Fm-3m Ag(111) on Fd-3m MgAl2O4(110) was studied in ML-r²SCAN+rVV10 (remark: this method failed a lab check), where its work of separation equals 0.78 J m-2.
Ba2MnWS6 [Fm-3m, No. 225] was studied in ML-HSE06 hybrid DFT, where its predicted band gap equals 0.36 eV.
The (310) surface of LaY3O6 [C2] was studied in ML-r2SCAN meta-GGA, where its surface energy γ equals 1.14 J m-2.
Within ML-r2SCAN meta-GGA, the (110) Bi2CuO4 surface [Cmce, No. 64] (from the bulk band edges) is found to have an IP of 4.60 eV.